Estimated by a model fitted to DFT

Pt₃Sn(111)/graphite-type C(0001) stack
functional: ML-predicted r²SCAN+rVV10
remark: this method failed its lab check
W_sep: 0.44 J m-2

P-3m1 Sm2O2Se(01-11) on R-3m RbLuSe2(10-11)
functional: ML-predicted r²SCAN+rVV10
W_sep: 0.56 J m-2

TiSi₂(010) [Fddd]/NbN(101̄1) [P6̄m2] interface
functional: ML-predicted r²SCAN+rVV10
W_sep: 3.07 J m-2

Rh(111) [Fm3̄m]/CuAu(101) [P4/mmm] interface
functional: ML-predicted r²SCAN+rVV10
W_sep: 3.46 J m-2

Cu₃Au(100) [Pm3̄m]/Mo(111) [Im3̄m] interface
functional: ML-predicted r²SCAN+rVV10
W_sep: 3.94 J m-2

Bi₂In₄S₉(100) [P2₁/m]/SrZn₂P₂(101̄1) [P3̄m1] interface
functional: ML-predicted r²SCAN+rVV10
W_sep: 0.44 J m-2

MnIr(110) [P4/mmm]/Ag₂BaGeS₄(100) [I4̄2m] interface
functional: ML-predicted r²SCAN+rVV10
remark: this method failed a lab check: work of separation
W_sep: 1.9 J m-2

Mo₃Si(100) [Pm3̄n]/RuSi(100) [P2₁3] interface
functional: ML-predicted r²SCAN+rVV10
remark: this method failed a lab check: work of separation
W_sep: 4.9 J m-2

YbHg(100) [Pm3̄m]/NbC(100) [Fm3̄m] interface
functional: ML-predicted r²SCAN+rVV10
W_sep: 2.15 J m-2

YbHg(110) [Pm3̄m]/RuB₂(100) [Pmmn] interface
functional: ML-predicted r²SCAN+rVV10
W_sep: 2.66 J m-2

W₂B(211) [I4/mcm]/CoB(210) [Pnma] interface
functional: ML-predicted r²SCAN+rVV10
W_sep: 5.13 J m-2

Pmn21 Cu2ZnSiS4(010) on R3m Sb2TeSe2(0001)
functional: ML-predicted r²SCAN+rVV10
W_sep: 0.3 J m-2

TiRu(100) [Pm3̄m]/ScAl₃(111) [Pm3̄m] interface
functional: ML-predicted r²SCAN+rVV10
W_sep: 4.26 J m-2

InBi(102) [P4/nmm]/Pd₃B(010) [Pnma] interface
functional: ML-predicted r²SCAN+rVV10
W_sep: 2.07 J m-2

TbZn(110) [Pm3̄m]/Nb₃Te₄(101̄0) [P6₃/m] interface
functional: ML-predicted r²SCAN+rVV10
W_sep: 1.73 J m-2

ScRh₃(100) [Pm3̄m]/NiSb₂(010) [Pnnm] interface
functional: ML-predicted r²SCAN+rVV10
W_sep: 2.96 J m-2